{"compound": "Ru3Ir/ZrO2 interface", "method": "ML-DFT-r2SCAN", "remark": "a learned potential made the glass", "work of separation with slabs frozen at the interface geometry [J m-2]": 2.13}
{"compound": "crystalline Nb3Pt on amorphous ZrO2", "method": "ML-DFT-r2SCAN", "remark": "a learned potential made the glass", "work of separation with slabs frozen at the interface geometry [J m-2]": 3.56}
{"compound": "crystalline NbOsPd2/Al2O3 interface, with 7 interfacial O atoms per nm²", "method": "ML-DFT-r2SCAN", "remark": "a learned potential made the glass", "work of separation with slabs frozen at the interface geometry [J m-2]": 2.42}
{"compound": "FeTa/HfO2 interface", "method": "ML-DFT-r2SCAN", "remark": "a learned potential made the glass", "work of separation with slabs frozen at the interface geometry [J m-2]": 3.28}
{"compound": "crystalline Zr3TaN4 on amorphous ZrO2", "method": "ML-DFT-r2SCAN", "remark": "a learned potential made the glass", "work of separation with slabs frozen at the interface geometry [J m-2]": 1.98}
{"compound": "crystalline Mg3IrN4/ZrO2 interface, with 4.5 interfacial O atoms per nm²", "method": "ML-DFT-r2SCAN", "remark": "a learned potential made the glass", "work of separation with slabs frozen at the interface geometry [J m-2]": 3.90}
{"compound": "TlSn/Al2O3 interface, with 7 interfacial O atoms per nm²", "method": "ML-DFT-r2SCAN", "remark": "a learned potential made the glass", "work of separation with slabs frozen at the interface geometry [J m-2]": 2.33}
{"compound": "largely disordered PbZn on amorphous ZrO2 with 4.5 O/nm² between them", "method": "ML-DFT-r2SCAN", "remark": "a learned potential made the glass", "work of separation with slabs frozen at the interface geometry [J m-2]": 2.62}
{"compound": "CuNi/HfO2 interface", "method": "ML-DFT-r2SCAN", "remark": "a learned potential made the glass", "work of separation with slabs frozen at the interface geometry [J m-2]": 1.60}
{"compound": "crystalline HfMoC2/Al2O3 interface", "method": "ML-DFT-r2SCAN", "remark": "a learned potential made the glass", "work of separation with slabs frozen at the interface geometry [J m-2]": 1.42}
{"compound": "RhZn/ZrO2 interface, with 7 interfacial O atoms per nm²", "method": "ML-DFT-r2SCAN", "remark": "a learned potential made the glass", "work of separation with slabs frozen at the interface geometry [J m-2]": 2.90}
{"compound": "PtSi3/HfO2 interface, with 2 interfacial O atoms per nm²", "method": "ML-DFT-r2SCAN", "remark": "a learned potential made the glass", "work of separation with slabs frozen at the interface geometry [J m-2]": 2.94}